Surrogate-model predictions

ML-estimated HSE06 predicts that a defect pair of copper replacing gallium and fluorine replacing arsenic in GaAs (remark: shallow levels aren't counted) has a trap level E_t − E_v (0/2-) of 1.32 eV.
ML-predicted HSE06 predicts that a defect pair of silver replacing zinc and niobium replacing gallium in InGaZnO₄ [P2/m, monoclinic] (chemically ordered alloy) (remark: shallow levels aren't counted) has a trap level E_t − E_v (2+/+) of 0.35 eV.
ML-estimated HSE06 predicts that a defect pair of chlorine replacing oxygen and copper replacing zirconium in monoclinic ZrO₂ [P2₁/c, monoclinic] (remark: shallow levels aren't counted) has a trap level E_t − E_v (0/-) of 1.83 eV.
estimated HSE06 gives a defect pair of aluminum replacing carbon and indium replacing carbon in 4H-SiC (remark: shallow levels aren't counted) a trap level E_t − E_v (+/0) of 1.08 eV.
ML-HSE06 gives Ag on Si's site next to Sr on Si's site in beta-Si3N4 [P63/m] (remark: shallow levels aren't counted) a trap level E_t − E_v (2-/3-) of 2.67 eV.
ML-predicted HSE06 predicts that a defect pair of titanium replacing hafnium and copper in an interstitial position in monoclinic HfO₂ [P2₁/c, monoclinic] (remark: shallow levels aren't counted) has a trap level E_t − E_v (0/-) of 4.95 eV.
surrogate HSE06 predicts that a defect pair of sodium replacing gallium and a nitrogen interstitial in GaN (remark: shallow levels aren't counted) has a trap level E_t − E_v (0/-) of 1.48 eV.
ML-estimated HSE06 predicts that a defect pair of silicon replacing tungsten and zinc replacing tungsten in 2H-WS₂ (remark: shallow levels aren't counted) has a trap level E_t − E_v (2-/3-) of 1.27 eV.
ML-HSE06 gives a defect pair of arsenic replacing nitrogen and carbon in an interstitial position in cubic BN (remark: shallow levels aren't counted) a trap level E_t − E_v (2+/+) of 1.32 eV.
ML-HSE06 gives interstitial K next to interstitial Li in α-quartz SiO2 [P3221] (remark: shallow levels aren't counted) a trap level E_t − E_v (2+/0) of 5.03 eV.
ML-estimated HSE06 predicts that a defect pair of tantalum replacing aluminum and tungsten replacing aluminum in α-Al₂O₃ [R3̄c, rhombohedral] (remark: shallow levels aren't counted) has a trap level E_t − E_v (2-/3-) of 7.57 eV.
estimated HSE06 gives a defect pair of nitrogen at a substitutional site and platinum at a substitutional site in Ge (remark: shallow levels aren't counted) a trap level E_t − E_v (+/0) of 0.16 eV.